Neural-network predictions for known or invented materials

1. MgNiGa2 (Cmcm): ML-DFT-r2SCAN isochoric specific heat at 298 K 0.422 J/(g K)